β-In₀.₅Al₁.₅O₃–β-In₀.₅Al₀.₅GaO₃ heterointerface, pseudomorphic on β-Ga₂O₃(2̄01) | an ML model of a dielectric-dependent hybrid + SOC (remark: this method failed a lab check) | conduction band offset Ec(β-Al₀.₅In₀.₅GaO₃) − Ec(β-Al₁.₅In₀.₅O₃) -0.9 eV
β-In0.25Ga1.75O3/β-Al1.5Ga0.5O3 on β-Ga2O3(010) | an ML model of a dielectric-dependent hybrid + SOC (remark: this method failed a lab check) | conduction band offset Ec(β-Al₁.₅Ga₀.₅O₃) − Ec(β-In₀.₂₅Ga₁.₇₅O₃) 1.7 eV
β-In₀.₅Al₀.₅GaO₃–β-AlGa₀.₅In₀.₅O₃ heterointerface, pseudomorphic on β-Al₀.₇₅Ga₁.₂₅O₃(2̄01) | an ML model of a dielectric-dependent hybrid + SOC (remark: this method failed a lab check) | conduction band offset Ec(β-AlIn₀.₅Ga₀.₅O₃) − Ec(β-Al₀.₅In₀.₅GaO₃) 0.2 eV
Pb₀.₅Ca₀.₅TiO₃–Pb₀.₅Ba₀.₅TiO₃ heterointerface, pseudomorphic on LaAlO₃(001) | an ML model of a dielectric-dependent hybrid + SOC (remark: this method failed a lab check) | conduction band offset Ec(Ba₀.₅Pb₀.₅TiO₃) − Ec(Ca₀.₅Pb₀.₅TiO₃) -0.2 eV
Ca₀.₅Sr₀.₅TiO₃–K₀.₅Ag₀.₅Ta₀.₅Sb₀.₅O₃ heterointerface, pseudomorphic on LaInO₃(001) | an ML model of a dielectric-dependent hybrid + SOC (remark: this method failed a lab check) | conduction band offset Ec(K₀.₅Ag₀.₅Ta₀.₅Sb₀.₅O₃) − Ec(Sr₀.₅Ca₀.₅TiO₃) 0.5 eV
AgNbO₃–PbTi₀.₅Hf₀.₅O₃ heterointerface, pseudomorphic on SrZrO₃(001) | an ML model of a dielectric-dependent hybrid + SOC (remark: this method failed a lab check) | conduction band offset Ec(PbHf₀.₅Ti₀.₅O₃) − Ec(AgNbO₃) 1.0 eV
β-In₀.₅Al₀.₅GaO₃–β-In₀.₅Al₁.₅O₃ heterointerface, pseudomorphic on β-Al₀.₇₅In₀.₂₅GaO₃(010) | an ML model of a dielectric-dependent hybrid + SOC (remark: this method failed a lab check) | conduction band offset Ec(β-Al₁.₅In₀.₅O₃) − Ec(β-Al₀.₅In₀.₅GaO₃) 0.9 eV
SrHfO₃–LaSc₀.₅Al₀.₅O₃ heterointerface, pseudomorphic on SrTiO₃(001) | an ML model of a dielectric-dependent hybrid + SOC (remark: this method failed a lab check) | conduction band offset Ec(LaAl₀.₅Sc₀.₅O₃) − Ec(SrHfO₃) 0.4 eV
Sr0.5Pb0.5SnO3/SrZr0.5Sn0.5O3 on KNbO3(001) | an ML model of a dielectric-dependent hybrid + SOC (remark: this method failed a lab check) | conduction band offset Ec(SrZr₀.₅Sn₀.₅O₃) − Ec(Sr₀.₅Pb₀.₅SnO₃) 2.3 eV
KTaO₃–NaSb₀.₅Ta₀.₅O₃ heterointerface, pseudomorphic on Ba₀.₅Sr₀.₅TiO₃(001) | an ML model of a dielectric-dependent hybrid + SOC (remark: this method failed a lab check) | conduction band offset Ec(NaTa₀.₅Sb₀.₅O₃) − Ec(KTaO₃) 0.9 eV
La0.5Y0.5Al0.5In0.5O3/NaSbO3 on CaTiO3(001) | an ML model of a dielectric-dependent hybrid + SOC (remark: this method failed a lab check) | conduction band offset Ec(NaSbO₃) − Ec(La₀.₅Y₀.₅Al₀.₅In₀.₅O₃) -3.4 eV
LaSc₀.₂₅Ga₀.₇₅O₃–K₀.₅Ag₀.₅Ta₀.₅Nb₀.₅O₃ heterointerface, pseudomorphic on SrTiO₃(001) | an ML model of a dielectric-dependent hybrid + SOC (remark: this method failed a lab check) | conduction band offset Ec(K₀.₅Ag₀.₅Ta₀.₅Nb₀.₅O₃) − Ec(LaGa₀.₇₅Sc₀.₂₅O₃) -3.2 eV
PbGe₀.₇₅Ti₀.₂₅O₃–LaAlO₃ heterointerface, pseudomorphic on NiAlO₃(001) | an ML model of a dielectric-dependent hybrid + SOC (remark: this method failed a lab check) | conduction band offset Ec(LaAlO₃) − Ec(PbTi₀.₂₅Ge₀.₇₅O₃) 1.9 eV
Y₀.₅Bi₀.₅Al₀.₂₅In₀.₇₅O₃–LaSc₀.₅Al₀.₅O₃ heterointerface, pseudomorphic on BiAl₀.₇₅Sc₀.₂₅O₃(001) | an ML model of a dielectric-dependent hybrid + SOC (remark: this method failed a lab check) | conduction band offset Ec(LaAl₀.₅Sc₀.₅O₃) − Ec(Y₀.₅Bi₀.₅Al₀.₂₅In₀.₇₅O₃) 1.2 eV
β-Al₁.₂₅In₀.₅Ga₀.₂₅O₃–β-Ga₀.₅Al₁.₅O₃ heterointerface, pseudomorphic on β-AlIn₀.₂₅Ga₀.₇₅O₃(2̄01) | an ML model of a dielectric-dependent hybrid + SOC (remark: this method failed a lab check) | conduction band offset Ec(β-Al₁.₅Ga₀.₅O₃) − Ec(β-Al₁.₂₅In₀.₅Ga₀.₂₅O₃) 0.6 eV
Ca₀.₅Ba₀.₅ZrO₃–La₀.₅Bi₀.₅In₀.₅Y₀.₅O₃ heterointerface, pseudomorphic on Ba₀.₅Ca₀.₅Hf₀.₇₅Ge₀.₂₅O₃(001) | an ML model of a dielectric-dependent hybrid + SOC (remark: this method failed a lab check) | conduction band offset Ec(La₀.₅Bi₀.₅In₀.₅Y₀.₅O₃) − Ec(Ba₀.₅Ca₀.₅ZrO₃) -0.1 eV